Neural-network predictions (not calculations):

When a Cd monovacancy (V_Cd) in Cd2TeSe (I-42d) (in the growth environment that most promotes this defect) is calculated with ML-r2SCAN+rVV10 with HSE06 band edges (remark: further charges may be stable), the energy of defect formation with the Fermi level at the gap centre is 1.61 eV.

When a H interstitial defect (H_i) in MgIn2SnAs4 (I-42m) is calculated with an ML model of the study of a defect (r2SCAN+rVV10, against HSE06's band edges, with one trapped carrier's self-interaction removed) (remark: further charges may be stable), the energy of formation of the defect with the Fermi energy at the gap centre, in the growth limit that favours it is 1.35 eV.

We ran an ML model of the study of a defect (r2SCAN, against HSE06's band edges) on a Ne interstitial defect (Ne_i) in PtSi2O6 (P-1) (remark: further charges may be stable) and found that its energy of formation of the defect with the Fermi energy at the gap centre, in the growth limit that favours it is 1.40 eV.

We ran ML-r2SCAN with HSE06 band edges on Ga on In's site in RuIn3 (P42/mnm) (in the growth that favours it most) (remark: further charges may be stable) and found that its energy of defect formation with the Fermi level at the gap centre is 0.08 eV.

We ran an ML model of the study of a defect (r2SCAN, against HSE06's band edges) on a C interstitial defect (C_i) in SrO (strontia) (P6_3/mmc) (remark: further charges may be stable) and found that its energy of formation of the defect with the Fermi energy at the gap centre, in the growth limit that favours it is 4.63 eV.

We ran ML-r2SCAN with HSE06 band edges on Al vacancy in LiAlRu2O6 (C2/c) (in the growth that favours it most) (remark: further charges may be stable) and found that its energy of defect formation with the Fermi level at the gap centre is 2.72 eV.

We ran an ML model of the study of a defect (r2SCAN, against HSE06's band edges, with one trapped carrier's self-interaction removed) on C on Mo's site in Sr3MoO6 (R-3) (remark: further charges may be stable) and found that its energy of formation of the defect with the Fermi energy at the gap centre, in the growth limit that favours it is 3.66 eV.

When a W atom occupying a Ta lattice site (W_Ta) in 1:2 ordered perovskite barium magnesium tantalate (in the growth environment that most promotes this defect) is calculated with ML-r2SCAN with HSE06 band edges (remark: further charges may be stable), the energy of defect formation with the Fermi level at the gap centre is -0.70 eV.

We ran ML-r2SCAN with HSE06 band edges on a Pt atom occupying a Zr lattice site (Pt_Zr) in Ca2Zr5N8 (C2/m) (in the growth environment that most promotes this defect) (remark: further charges may be stable) and found that its energy of defect formation with the Fermi level at the gap centre is 3.78 eV.

We ran ML-r2SCAN+rVV10 with HSE06 band edges on Tb on Mg's site in MgZnSe2 (I-42d) (in the growth that favours it most) (remark: further charges may be stable) and found that its energy of defect formation with the Fermi level at the gap centre is 0.81 eV.

We ran ML-r2SCAN with HSE06 band edges on a Bi atom occupying an As lattice site (Bi_As) in pyrite-type platinum diarsenide (in the growth environment that most promotes this defect) (remark: further charges may be stable) and found that its energy of defect formation with the Fermi level at the gap centre is 0.88 eV.

We ran ML-r2SCAN with HSE06 band edges on a Mg atom occupying a Na lattice site (Mg_Na) in RbNa2BO3 (Pmmn) (in the growth environment that most promotes this defect) (remark: further charges may be stable) and found that its energy of defect formation with the Fermi level at the gap centre is -0.09 eV.

When F on O's site in MgAl2SnO6 (P1) (in the growth that favours it most) is calculated with ML-r2SCAN with HSE06 band edges (remark: further charges may be stable), the energy of defect formation with the Fermi level at the gap centre is 0.01 eV.

We ran ML-r2SCAN with HSE06 band edges on N on O's site in BeO (P63mc) (in the growth that favours it most) (remark: further charges may be stable) and found that its energy of defect formation with the Fermi level at the gap centre is 0.53 eV.

We ran ML-r2SCAN with HSE06 band edges on a Ge-on-Ba antisite defect (Ge_Ba) in Ba2GeMo6Se4S14 (Cmcm) (in the growth environment that most promotes this defect) (remark: further charges may be stable) and found that its energy of defect formation with the Fermi level at the gap centre is 1.22 eV.

We ran an ML model of the study of a defect (r2SCAN, against HSE06's band edges) on a Br interstitial defect (Br_i) in CdTe (cadmium telluride) (P6_3mc) (remark: further charges may be stable) and found that its energy of formation of the defect with the Fermi energy at the gap centre, in the growth limit that favours it is 1.80 eV.

When a Na interstitial defect (Na_i) in AgB7 (Imma) is calculated with an ML model of the study of a defect (r2SCAN, against HSE06's band edges) (remark: further charges may be stable), the energy of formation of the defect with the Fermi energy at the gap centre, in the growth limit that favours it is 2.48 eV.

We ran an ML model of the study of a defect (r2SCAN+rVV10, against HSE06's band edges) on a H interstitial defect (H_i) in Sn2O3 (tin sesquioxide) (R-3) (remark: further charges may be stable) and found that its energy of formation of the defect with the Fermi energy at the gap centre, in the growth limit that favours it is 1.55 eV.

When a Fe atom occupying a Zn lattice site (Fe_Zn) in ZnSnO3 (zinc metastannate) (R-3) (in the growth environment that most promotes this defect) is calculated with ML-r2SCAN with HSE06 band edges (remark: further charges may be stable), the energy of defect formation with the Fermi level at the gap centre is -0.98 eV.

We ran ML-r2SCAN with HSE06 band edges on Ta vacancy in Bi3TaO7 (P-1) (in the growth that favours it most) (remark: further charges may be stable) and found that its energy of defect formation with the Fermi level at the gap centre is 1.83 eV.

We ran an ML model of the study of a defect (r2SCAN, against HSE06's band edges) on an I interstitial defect (I_i) in BaO (barium monoxide) (P6_3/mmc) (remark: further charges may be stable) and found that its energy of formation of the defect with the Fermi energy at the gap centre, in the growth limit that favours it is 5.63 eV.

We ran ML-r2SCAN with HSE06 band edges on a C atom occupying an O lattice site (C_O) in orthorhombic zinc tantalate (in the growth environment that most promotes this defect) (remark: further charges may be stable) and found that its energy of defect formation with the Fermi level at the gap centre is 2.57 eV.

We ran ML-r2SCAN with HSE06 band edges on an O monovacancy (V_O) in Ag2GaBO4 (R-3m) (in the growth environment that most promotes this defect) (remark: further charges may be stable) and found that its energy of defect formation with the Fermi level at the gap centre is 2.75 eV.

When Si on Ge's site in Mg2SiGeP4 (I-4) (in the growth that favours it most) is calculated with ML-r2SCAN with HSE06 band edges (remark: further charges may be stable), the energy of defect formation with the Fermi level at the gap centre is 0.03 eV.

We ran ML-r2SCAN with HSE06 band edges on a F atom occupying an O lattice site (F_O) in Sb2O3 (antimony(III) oxide) (P2_1/c) (in the growth environment that most promotes this defect) (remark: further charges may be stable) and found that its energy of defect formation with the Fermi level at the gap centre is 0.38 eV.

We ran ML-r2SCAN with HSE06 band edges on F on O's site in CaAl2O(BO3)2 (R-3c) (in the growth that favours it most) (remark: further charges may be stable) and found that its energy of defect formation with the Fermi level at the gap centre is 0.80 eV.

When a Cs-on-Ga antisite defect (Cs_Ga) in Cs3GaO3 (P2_1/c) (in the growth environment that most promotes this defect) is calculated with ML-r2SCAN with HSE06 band edges (remark: further charges may be stable), the energy of defect formation with the Fermi level at the gap centre is 2.15 eV.

When a Zn interstitial defect (Zn_i) in Ag2HgSnTeS3 (Cm) is calculated with an ML model of the study of a defect (r2SCAN+rVV10, against HSE06's band edges) (remark: further charges may be stable), the energy of formation of the defect with the Fermi energy at the gap centre, in the growth limit that favours it is 1.31 eV.

We ran ML-r2SCAN with HSE06 band edges on interstitial Ba in Ba3O2S (P-3m1) (in the growth that favours it most) (remark: further charges may be stable) and found that its energy of defect formation with the Fermi level at the gap centre is 1.88 eV.

When a Cr atom occupying an In lattice site (Cr_In) in InAlSb2 (P-4m2) (in the growth environment that most promotes this defect) is calculated with ML-r2SCAN+rVV10 with HSE06 band edges (remark: further charges may be stable), the energy of defect formation with the Fermi level at the gap centre is 1.28 eV.

We ran ML-r2SCAN with HSE06 band edges on an Ag atom occupying a Mg lattice site (Ag_Mg) in MgO (magnesia) (P6_3mc) (in the growth environment that most promotes this defect) (remark: further charges may be stable) and found that its energy of defect formation with the Fermi level at the gap centre is 1.85 eV.